These calculated values have been blurred a little, so none is exact.

As for a film of Co2Si(001) on HfS2(0001) (remark: this method failed a lab check: work of separation), the work of separation with approximate r2SCAN+rVV10 comes out at 1.0 J m⁻².
The metastable acceptor level (0/1-) below E_c obtained with approximate HSE for Ca_Zr–Ta_Zr in monoclinic zirconium dioxide is 4.34 eV.
Property: highest saddle-point energy for solute jumps; system: migration of the Sc_Zr–Vac_Zr pair in monoclinic zirconium dioxide (P2_1/c, No. 14, q=-5) (remark: The guest and the vacancy have formal charges of one sign, so they may repel, and be kept together only by the definition); approximate r²SCAN value: about 2.6 eV.
Modelling interstitial lithium (Li_i) diffusion in corundum aluminum oxide (R-3c, No. 167, q=+1) with approximate r²SCAN, one finds that the three-dimensional diffusion barrier (upper limit) is 3.1 eV.
For a system consisting of C_Al–Ga_Al in alpha-aluminum oxide (R-3c, No. 167), the approximate HSE pairing energy for C_Al²⁺ + Ga_Al⁰ ⇌ (C_Al-Ga_Al)²⁺ (positive means attraction) is about 0.4 eV.
Within approximate HSE, the donor ionization energy (1+/0) for Al_C in diamond (carbon) comes to about 5.14 eV.
The predicted transition level (4-/5-) above E_v for Vac_Hf–Vac_O in monoclinic hafnia (remark: v_Hf–v_O(-4) may not be converged; v_Hf–v_O(-5) may not be converged; at or just beyond a band edge in HSE06), using approximate r²SCAN, is 4.9 eV.
Modelling Li as an interstitial at the interface of Ge on Si0.25Ge0.75(001) (1.59×10¹⁴ per cm²) (remark: the alloy is an ordered stand-in) with approximate r²SCAN, one finds that the solute segregation energy ΔE_seg referenced to a bulk-like site in Ge is 0.07 eV.
The approximate HSE data give the transition level (1-/3-) above E_v for Si_Hf–W_Hf in ordered Hf0.5Zr0.5O2 (Pc, No. 7, ordered mixed crystal) (remark: some electrons of Si_Hf–W_Hf(-3) may be the host's own) as about 4.83 eV.
Density functional theory with approximate r²SCAN puts the transfer energy from bulk Si to bulk Si0.75Ge0.25 for a substitutional Ga impurity (Ge or Si site) at the Si0.75Ge0.25-on-Si(110) interface (1.19×10¹⁴/cm²) (remark: the alloy is an ordered stand-in) at about -0.10 eV.
For reference, the approximate r²SCAN solute segregation energy ΔE_seg referenced to a bulk-like site in Si for aluminum occupying the silicon site at the interface of GaP grown on (001)-oriented silicon (0.84×10¹⁴/cm²) is about -1.0 eV.
In this work, the three-dimensional diffusion barrier (upper limit) for interstitial vanadium diffusion in θ-aluminum oxide (C2/m, No. 12, q=+2, unpaired electrons: 3) (remark: r2SCAN's barrier changed by +0.36 eV from the smaller supercell to the larger, so it may not be converged in the cell's size; By the program's test, r2SCAN's top is a crossing of two electronic states, and not a smooth saddle) at the approximate r²SCAN level is 2.2 eV.
Turning to substitutional Zn on Ge or Si sites at the Ge/Si0.25Ge0.75(001) interface (1.59×10¹⁴/cm²) (remark: the alloy is an ordered stand-in), the approximate HSE site energy when replacing silicon in the interior of Si0.25Ge0.75, with the main interface site taken as zero amounts to 0.12 eV.
Result for a substitutional Al impurity (Ge or Si site) at the Si0.5Ge0.5-on-Si(001) interface (1.69×10¹⁴/cm²) (remark: the alloy is an ordered stand-in), approximate r²SCAN level, ΔE vs. main interface site (Si site, Si0.5Ge0.5 atomic layer 1): 0.22 eV.
The value we adopt for the approximate r²SCAN transition level (1+/1-) above E_v of N_i–O_i in diamond cubic silicon is about 1.29 eV.
The approximate HSE number for the pairing energy for neutral pair from neutral constituents (positive means attraction) of Be_B–Si_As in c-boron arsenide is about 0.03 eV.
The entry for interstitial ruthenium (Ru_i) diffusion in zinc blende indium phosphide (F-43m, No. 216, q=+1, unpaired electrons: 3) (remark: The search reached its limit of time before it had tried every likely hop, so a lower path is likelier than usual) records the approximate r²SCAN barrier to long-range migration in three dimensions as 0.20 eV.
